Co₄Mn₃V [I4/mmm], (100) facet by ML-r²SCAN -> surface energy 2.55 J/m2
O₄PbRb₄ [P1̄], (102̄) facet by ML-r²SCAN -> surface energy 0.32 J/m2